Estimates, from a fitted model

Table. ML-estimated refractive index.
GaRe₃O₁₂, 1.9
KAgC₂O₂, 1.8
Mg0.31Sr0.38Ba0.31F1.2Cl0.8, 1.6
NdSbO₄, 2.0
TbY₄Al₃O₁₂, 1.9
LaGd2BrO4, 2.0
K₃Pb₂IO₇, 1.9
Rb₂Mn₂Se₃O₁₂, 1.7